Output of a DFT surrogate for real and hypothetical materials:

ML-r2SCAN predicts that CrNdOS₂ [#12] has an electron effective mass of 1.1 m_0.
ML-r2SCAN gives YAsO4 [I41/amd] an electron effective mass of 0.5 m_0.
ML-r2SCAN+U gives AlTe₃O₉ [#174] an electron effective mass of 1.6 m_0.
ML-r2SCAN gives ScSrBaPO₆ [#225] an electron effective mass of 0.9 m_0.
ML-r2SCAN predicts that GaTa₃Gd₂O₁₂ [#14] has an electron effective mass of 2.6 m_0.
ML-r2SCAN predicts that TlHSO4 [P1] has an electron effective mass of 0.9 m_0.
ML-r2SCAN+rVV10 predicts that C₆H₁₄Ti₂N₂O₈S₄Zn [#4] has an electron effective mass of 20 m_0.
ML-r2SCAN+rVV10 predicts that C₈H₁₅FN₆O₄Se [#2] has an electron effective mass of 7 m_0.
ML-r2SCAN+rVV10 predicts that C₂₀H₂₀S₂ [#2] has an electron effective mass of 4 m_0.
ML-r2SCAN+rVV10 gives BaSrTl2F10 [P3m1] an electron effective mass of 0.7 m_0.
ML-r2SCAN gives Cr₃RbS₃ [#176] an electron effective mass of 1.3 m_0.
ML-r2SCAN gives TaLi₃Se₂O₂ [#35] an electron effective mass of 1.5 m_0.
ML-r2SCAN predicts that Na₂BO₃H [#62] has an electron effective mass of 0.5 m_0.
ML-r2SCAN predicts that Ca3HgTi4O12 [P21/m] has an electron effective mass of 1.0 m_0.
ML-r2SCAN+U predicts that CuNi2Ge4F12 [P-1] has an electron effective mass of 10 m_0.
ML-r2SCAN predicts that Rb3NaCoH7 [Pnma] has an electron effective mass of 1.2 m_0.
ML-r2SCAN predicts that IrGaCa₂O₆ [#12] has an electron effective mass of 4 m_0.
ML-r2SCAN+rVV10 predicts that SrAcAgSe2O [Cmcm] has an electron effective mass of 0.4 m_0.
ML-r2SCAN gives CrAlLa₂Te₆ [#14] an electron effective mass of 0.9 m_0.
ML-r2SCAN gives Sr3Al2O6 [Cm] an electron effective mass of 0.5 m_0.
ML-r2SCAN predicts that ZrRb₂K₂Po₂Se₂ [#15] has an electron effective mass of 1.1 m_0.
ML-r2SCAN gives Mg₈WO₃₂S₇ [#35] an electron effective mass of 12 m_0.
ML-r2SCAN+U gives TiMnO₄ [#18] an electron effective mass of 2.1 m_0.
ML-r2SCAN+rVV10 gives SnPaI₆ [#12] an electron effective mass of 4 m_0.